Output of a DFT surrogate for materials that may not exist (not simulated directly)

[ML-r2SCAN+rVV10 shifted to the HSE06 gap] rhombohedral Sb2Te2S in R3m: birefringence at long wavelengths = 0.69
[ML-r2SCAN+U] triclinic Mg2Gd2O5 in P-1: elastic constant (C12) = 96 GPa